ML estimates for possibly hypothetical materials

Crystal	Space group	Case	Functional	Remark	Transition level above valence band (0/-1) [eV]
Li3BS3	Pnma	Cr on Li's site	ML-HSE06	further charges may be stable	3.82
Ag1 Al1 Se1 Te1	I2₁2₁2₁	tellurium vacancy defect	ML-DD-RSH-CAM	further charges may be stable	1.69
LaScO3	Pnma	interstitial La	ML-HSE06	further charges may be stable	5.20
O3 Rb1 Ta1	C2/m	hafnium dopant on a tantalum site	ML-HSE06	further charges may be stable	0.88
Al3 Bi1 Mg3 O21 Sb3 Ta3	C2/c	calcium dopant on a magnesium site	ML-DD-RSH-CAM	further charges may be stable	4.23
In2 S3 Se1 Sr1	Cm	tin dopant on an indium site	ML-r2SCAN+rVV10 with HSE06 band edges	further charges may be stable	1.95
C₄H₇N₃O₅S	Cc	oxygen vacancy defect	ML-DD-RSH-CAM	further charges may be stable	5.72
GaCoO3	Pna21	Ta on Co's site	ML-HSE06	further charges may be stable	3.40
Li4GeO4	Cmcm	N on O's site	ML-HSE06	further charges may be stable	3.09
Ge2 S3	Pnma	chlorine dopant on a sulfur site	ML-r2SCAN with HSE06 band edges	further charges may be stable	1.00
Bi1 Ca3 N1	Pm-3m	gold dopant on a bismuth site	ML-HSE06	further charges may be stable	0.70
Cs2 O9 P2 U1	Pmmn	nitrogen dopant on an oxygen site	ML-r2SCAN with HSE06 band edges	further charges may be stable	2.18
CsLiUTe3	Cmcm	U vacancy	ML-r2SCAN with HSE06 band edges	further charges may be stable	0.70
perovskite LaRhO₃	-	calcium dopant on a lanthanum site	ML-r2SCAN with HSE06 band edges	further charges may be stable	0.23
As16 Be7 Ni1 Sn8	I-4	carbon dopant on a nickel site	ML-r2SCAN with HSE06 band edges	further charges may be stable	0.62
Mn(NH2)2	P42/nmc	N vacancy	ML-DD-RSH-CAM	further charges may be stable	3.98
Cu2CdSiSe2S2	C2	N on Se's site	ML-r2SCAN with HSE06 band edges	further charges may be stable	0.48
H1 K1 Se3	P-1	potassium-on-hydrogen antisite defect	ML-r2SCAN+rVV10 with HSE06 band edges	further charges may be stable	1.35
Ca3(BO3)2	R-3c	Li on Ca's site	ML-r2SCAN with HSE06 band edges	further charges may be stable	1.48
As4 La1 P16 Y3	C2	sulfur dopant on a phosphorus site	ML-HSE06	further charges may be stable	1.04
O22 Pd5 W8	P6₃/m	tungsten vacancy defect	ML-r2SCAN with HSE06 band edges	further charges may be stable	0.77
C10H11ClO3	Cc	Te on C's site	ML-r2SCAN with HSE06 band edges	further charges may be stable	3.72
Ag3 Cr1 N1 O3	R3c	nitrogen-on-oxygen antisite defect	ML-HSE06	further charges may be stable	0.80
Mn1 Si1	P2₁3	niobium dopant on a silicon site	ML-r2SCAN with HSE06 band edges	further charges may be stable	1.16
As4 Fe1	C222₁	tin dopant on an arsenic site	ML-HSE06	further charges may be stable	0.43
P1 Rh1 Sb1	P2₁/c	zirconium dopant on a phosphorus site	ML-HSE06	further charges may be stable	0.19
Cu1 O1 Se1 Y1	P4/nmm	tin dopant on an yttrium site	ML-HSE06	further charges may be stable	0.56
O6 Se2 Ti1	C2/c	nitrogen dopant on an oxygen site	ML-r2SCAN with HSE06 band edges	further charges may be stable	1.57
P2 Pt1	Pa-3	carbon dopant on a phosphorus site	ML-HSE06	further charges may be stable	0.02
Cr4 O18 Si5 Zn2	Cccm	zinc-on-chromium antisite defect	ML-r2SCAN with HSE06 band edges	further charges may be stable	1.57
CuAlO2	P63/mmc	Al on Cu's site	ML-HSE06	further charges may be stable	3.09
Si3N4	P63/m	Au on Si's site	ML-PBE0	further charges may be stable	1.81